# Machine-learning estimates for known or invented materials (not first-principles results)

Calculations on Cmc21 ZrGeTe4(010) on Pm-3m PrCd(100) with ML-r2SCAN+rVV10 (remark: this method failed a lab check) yield a work of separation of 2.1 J/m².